## CdTi4(PO4)6 [P-1], at 300 K
ML-DFT-r2SCAN results
isotopically pure lattice thermal conductivity: 1.67 W/(m K)

## AlGe2SbTe6 [No. 163]
ML-r²SCAN+rVV10 results
mean lattice thermal conductivity with one isotope of each element at 300 K by the Boltzmann equation in r2SCAN: 1.99 W/(m K)